Estimates for ideal, clean interfaces

With ML-predicted r²SCAN+rVV10, we obtain for Immm Rb2PtS2(011) on C2/m BiSe2(10-1) an interfacial work of separation of 0.58 J m⁻².
Calculations on P63/mmc Hf3Al3C5(0001) on C2/m Al2O3(100) with ML-predicted r²SCAN+rVV10 (remark: this method failed a lab check: work of separation) yield an interfacial work of separation of 1.14 J m⁻².
Calculations on orthorhombic IrGe(101) covered by hexagonal Ta3AlC2(0001) with ML-predicted r²SCAN+rVV10 yield an interfacial work of separation of 4.73 J m⁻².
Calculations on orthorhombic TaNi3(010) covered by tetragonal NbAs(001) with ML-predicted r²SCAN+rVV10 yield an interfacial work of separation of 4.78 J m⁻².
With ML-predicted r²SCAN+rVV10, we obtain for cubic LaSn3(111) covered by fcc Au(111) an interfacial work of separation of 1.95 J m⁻².
With ML-predicted r²SCAN+rVV10, we obtain for Im-3m Nb(110) on Fm-3m PbTe(111) (remark: this method failed a lab check: work of separation) an interfacial work of separation of 1.99 J m⁻².
Calculations on Pm-3m ScRh3(100) on P42/mmc PtS(101) with ML-predicted r²SCAN+rVV10 (remark: this method failed a lab check: work of separation) yield an interfacial work of separation of 2.87 J m⁻².
Calculations on rhombohedral KNdS2(10-14) covered by cubic RbI(110) with ML-predicted r²SCAN+rVV10 yield an interfacial work of separation of 0.28 J m⁻².
With ML-predicted r²SCAN+rVV10, we obtain for half-Heusler YPtSb(110) covered by cubic ZrIr3(100) (remark: this method failed a lab check: work of separation) an interfacial work of separation of 3.43 J m⁻².
With ML-predicted r²SCAN+rVV10, we obtain for rhombohedral ZnPtF6(01-12) covered by cubic AuZn(110) (remark: this method failed a lab check: work of separation) an interfacial work of separation of 0.87 J m⁻².
With ML-predicted r²SCAN+rVV10, we obtain for Im-3m K(110) on Fd-3m PrPt2(110) an interfacial work of separation of 1.17 J m⁻².
With ML-predicted r²SCAN+rVV10, we obtain for skutterudite IrSb3(110) covered by cubic AgSbF6(110) an interfacial work of separation of 0.72 J m⁻².